a-BCNH (atomic ratio B:C:N:H = 30:40:22:8, ρ = 3.148 g/cm³) by ML-r2SCAN+rVV10 (remark: a learned potential made the glass) => Young's modulus of elasticity 608 GPa
a-Se₀.₅S₀.₃₄Ge₀.₁₆ by ML-HSE06 (remark: a learned potential made the glass) => estimated electronic band gap ignoring tail states 2.6 eV
BaGe6N8 [Imm2], at 300 K by ML-r2SCAN => lattice thermal conductivity κ_pure of isotopically pure material 11 W/(m K)
WSSe monolayer (S side down)/Ti₂CCl₂ interface by ML-r2SCAN+rVV10 with HSE06 band edges (remark: this method failed a lab check) => barrier height Φ_Bn 0.7 eV
Cs2IrO2F4 [C2/m], (20-1) surface, from the bulk band edges by ML-r2SCAN => E_vac − E_VBM 5.4 eV
P-6m2 NbN(10-10) on Fm-3m TaN(100) by ML-r2SCAN+rVV10 (remark: this method failed a lab check) => separation work 3.1 J/m²
RbKGa₂Cl₈ [I4̄, no. 82] by ML-r2SCAN+rVV10 => electron effective mass 0.6 m_e
YMg(111)/Ag₂ZnSnS₄(001) interface by ML-r2SCAN+rVV10 with HSE06 band edges (remark: this method failed a lab check) => barrier height Φ_Bn 0.4 eV